Machine-learning estimates, not calculations

## BP(110)/Mg3Sb2(0001)
surrogate r2SCAN+rVV10 results
work of separation: 0.86 J/m²

## I4/mcm TlInSe2(100) on P63/mmc MoTe2(0001)
surrogate r2SCAN+rVV10 results
work of separation: 0.23 J/m²

## Fm-3m RbF(100) on Pmn21 Te2SO7(010)
surrogate r2SCAN+rVV10 results
work of separation: 0.13 J/m²

## Cmc21 SrBi2Ta2O9(100) on I-42m Cu2ZnGeS4(001)
surrogate r2SCAN+rVV10 results
work of separation: 0.65 J/m²

## ZrSiS(001)/Ni3Si(110)
surrogate r2SCAN+rVV10 results
work of separation: 2.33 J/m²

## SrN2O6(100)/TiO2(112) (I41/amd)
surrogate r2SCAN+rVV10 results
work of separation: 0.4 J/m²

## Sr2Ru3O10(10-1)/Ge(100)
surrogate r2SCAN+rVV10 results
remark: this method failed a lab check: work of separation
work of separation: 2.32 J/m²

## Be(0001) coating on α-MoB-type MoB(110)
surrogate r2SCAN+rVV10 results
remark: this method has passed no lab check, and failed one on pairs that react
work of separation: 3.33 J/m²

## P63/mmc Dy(10-11) on R-3 YI3(0001)
surrogate r2SCAN+rVV10 results
remark: this method failed a lab check: work of separation
work of separation: 0.72 J/m²

## I4/mmm In(101) on P4/mbm Ta3B2(110)
surrogate r2SCAN+rVV10 results
work of separation: 3.12 J/m²

## Ti8Se3(001)/ZrNi3(10-10)
surrogate r2SCAN+rVV10 results
work of separation: 3.56 J/m²

## HgF2(111)/Bi2O2S(021)
surrogate r2SCAN+rVV10 results
work of separation: 0.95 J/m²

## Mo(100)/Ti3InN(100)
surrogate r2SCAN+rVV10 results
work of separation: 4.55 J/m²

## Pd4S(110)/Cr3C2(001)
surrogate r2SCAN+rVV10 results
work of separation: 4.32 J/m²

## PtSn2(111)/PdCoO2(0001)
surrogate r2SCAN+rVV10 results
work of separation: 3.17 J/m²

## Al3Sc(111) coating on S-terminated 211 MAX-type Ti2SC(0001)
surrogate r2SCAN+rVV10 results
remark: this method has passed no lab check, and failed one on pairs that react
work of separation: 1.94 J/m²